Properties predicted by machine learning for materials that may not exist (not simulated directly):

crystal  space group  system  method  remark  result
Cd2FeGeO4  Pm  -  ML-r2SCAN+U  without LO-TO splitting  highest-frequency Γ mode without LO–TO splitting 711 cm⁻¹
SrSnO₃/LaScO₃, pseudomorphic on KTaO₃(001)  -  -  an ML model of a dielectric-dependent hybrid with spin–orbit coupling  this method failed a lab check  CBO (second layer − the first layer) 2.46 eV
a-Ga–Ge–Si–Se (12 at.% Ga, 36 at.% Ge, 20 at.% Si and 32 at.% Se)  -  -  ML-HSE06  a learned potential made the glass  predicted Eg excluding tail states 1.81 eV
Cs₂CaMg₃Bi₂Te₈  No. 166  -  ML-r2SCAN+rVV10  -  shear modulus μ 18.2 GPa
Ag₃AlC  No. 221  -  ML-r2SCAN  without LO-TO splitting  highest-frequency Γ mode without LO–TO splitting 607 cm⁻¹
Os(10-10) contact to monolayer phosphorene  -  -  ML-r2SCAN+rVV10 with HSE06 band edges  this method failed a lab check  Schottky barrier Φn 0.59 eV
La₃ZrPO₉  No. 14  -  ML-HSE06  without LO-TO splitting  highest-frequency Γ mode without LO–TO splitting 961 cm⁻¹
Y2Si3  Imm2  -  ML-r2SCAN  -  ΔHf -0.73 eV/atom
Tl(0001) deposited on Hf-terminated SrHfO₃(101) (orthorhombic perovskite type)  -  -  ML-r2SCAN+rVV10 with HSE06 band edges  -  Schottky barrier Φn 2.36 eV
Zn₂TeSe  No. 115  Li-on-Zn substitution (Li_{Zn}), under the most favorable growth conditions for the defect  ML-r2SCAN+rVV10 with HSE06 band edges  further charges may be stable  formation energy for EF in the middle of the band gap 0.00 eV
a-Si-Nb-O-N (cation ratio Si:Nb = 97:3, N/(N+O) = 0.35)  -  -  ML-r2SCAN+rVV10  a learned potential made the glass  mass per unit volume 2.68 g cm⁻³
Fe(100) contact to monolayer phosphorene  -  -  ML-r2SCAN+rVV10 with HSE06 band edges  this method failed a lab check  Schottky barrier Φn 0.71 eV